Formula & Method & Remark & Volumetric mass density [g/cm3] \\
\hline
glassy ZnO–GeO2–ZrO2–TeO2 (51 mol% ZnO, 26 mol% GeO2, 13 mol% ZrO2, 10 mol% TeO2) & ML-r²SCAN+rVV10 & a learned potential made the glass & 5.2 \\